Estimates for ideal, clean interfaces

[surrogate r2SCAN+rVV10] Na₂S(111) with a SrPd₂(100) overlayer (remark: this method failed a lab check: work of separation): work of separation = 0.85 J/m²